Surrogate-model predictions for real and hypothetical materials (not simulated directly):

[an ML model of a dielectric-dependent hybrid + SOC] Ca0.5Pb0.5Zr0.5Sn0.5O3/BaTi0.25Ge0.75O3 heterojunction on a (001) Ba0.5Sr0.5Hf0.25Sn0.75O3 substrate (remark: this method failed a lab check): VBO (Ca0.5Pb0.5Zr0.5Sn0.5O3 − BaTi0.25Ge0.75O3) = 0.7 eV
[ML-DFT (r2SCAN)] As2RhSr (I4/mmm): plasma energy = 4.6 eV
[ML-r2SCAN+rVV10 with HSE06 band edges] HfSiO4 (100)/CdTe (110) interface: VBO (HfSiO4 − CdTe) = -3.5 eV
[ML-DFT (r2SCAN)] InMg3N3 (R3m): hole effective mass m_p* = 1.9 m_0
[ML-r2SCAN+rVV10] H26N20O16V2 (100) (P-1): surface energy per unit area = 0.2 J/m2
[ML-PBE0] HfO4Pb (I4_1/a): optical permittivity ε_opt = 5.2
[ML-DFT (r2SCAN)] Ni0.72Ti0.21Cr0.07 amorphous alloy (remark: a learned potential made the glass): density = 7.8 g cm⁻³
[ML-r2SCAN+D3] a-As0.47Se0.45Si0.08 (remark: a learned potential made the glass): predicted band gap excluding tail states = 1.7 eV
[ML-DFT (r2SCAN)] H in the Cu matrix (T = 900 K): segregation free energy at grain boundaries (ΔF_seg) = -0.2 eV
[ML-optB86b-vdW] Ba3PdRu3Sn7 (R-3m): ΔE_f = -0.4 eV atom⁻¹
[ML-r2SCAN+rVV10 with HSE06 band edges] Sn (100)/TiNiSn (110) contact (remark: this method failed a lab check): n-type SBH = 0.0 eV
[ML-PBEsol + SOC] Ge8La4ReRu7 (I4/mmm): room-temperature resistivity = 45 μΩ-cm
[ML-DFT (r2SCAN)] TaFe2Ag8 (C2/m): plasma energy = 3.4 eV
[ML-r2SCAN+rVV10 with HSE06 band edges] I4/mmm Hf3Te2(001) on R-3 Ba2BiSbO6(0001) (remark: this method failed a lab check): n-type SBH = 2.2 eV
[ML-DFT (r2SCAN)] amorphous SiO2/HfO2 with an oxide layer of 75% Ge and 25% Al (remark: a learned potential made the glass; this method failed a lab check; the HfO2 is largely crystalline): change in threshold voltage = 0.02 V
[ML-r2SCAN0] CaCd2O4Sr (R-3m): predicted bandgap energy = 4.3 eV
[ML-r2SCAN, quasi-harmonic to first order] Ca3Ir3Sb7Si2Zr10 (Pnma): α_V/3 at 300 K (r2SCAN) = 9 10⁻⁶/K
[ML-r2SCAN+rVV10] C20H15AuN2Sn (C2/c): shear modulus G = 4.6 GPa
[ML-DFT (r2SCAN)] CaTi2Ru4O11 (C2/c), neutral O vacancy, O-rich: ΔE_f = 3.8 eV
[ML-r2SCAN with HSE06's shift] amorphous As13Si13Te74 (remark: a learned potential made the glass; this method failed a lab check): predicted optical band gap (Tauc) = 0.8 eV
[ML-r2SCAN with HSE06 band edges] YB2 contact to CdS (0001) (remark: this method failed a lab check): n-type SBH = -0.2 eV
[ML-r2SCAN with HSE06 band edges] MgAl2O4 (Cmcm), interstitial H, in the growth that favours it most (remark: further charges may be stable): E_form (E_F at midgap) = 2.1 eV
[ML-r2SCAN+U] SnCoRuO6 (P312): average electron effective mass = 2.2 m_0
[an ML model of a dielectric-dependent hybrid + SOC] NaSbO3/PbHfO3 heterojunction on a (001) NdScO3 substrate (remark: this method failed a lab check): CBO (PbHfO3 − NaSbO3) = 1.9 eV